Properties predicted by machine learning for real and hypothetical materials.

Crystal & Functional & Remark & Electron barrier [eV] \\
\hline
tetragonal MnGa(110) contact on trigonal CdAs$_{2}$O$_{6}$(10-10) & ML-r2SCAN+rVV10 with HSE06 band edges & this method failed a lab check & 0.3 \\
hexagonal WC(10-11) contact on tetragonal BaSe$_{3}$(001), coincidence cell 2 & ML-r2SCAN+rVV10 with HSE06 band edges & this method failed a lab check & 0.7 \\
cubic YbIn(100) contact on cubic ZrO$_{2}$(110) & ML-r2SCAN+rVV10 with HSE06 band edges & this method failed a lab check & 0.5 \\
monoclinic NbSb$_{2}$(20-1) contact on trigonal MgH$_{2}$(0001) & ML-r2SCAN+rVV10 with HSE06 band edges & this method failed a lab check & 2.8 \\
hexagonal Ti$_{2}$AlC(0001) contact on hexagonal MoTe$_{2}$(0001) & ML-r2SCAN+rVV10 with HSE06 band edges & this method failed a lab check & 0.4 \\
Pm-3m LaCd(110) on Fm-3m NaBr(100) & ML-r2SCAN+rVV10 with HSE06 band edges & this method failed a lab check & 0.8 \\
tetragonal TaP(103) contact on CaSe(100) [F-43m] & ML-r2SCAN+rVV10 with HSE06 band edges & this method failed a lab check & 1.9 \\
cubic LaMg(111) contact on monoclinic Li$_{3}$TaO$_{4}$(001) & ML-r2SCAN+rVV10 with HSE06 band edges & this method failed a lab check & 1.1 \\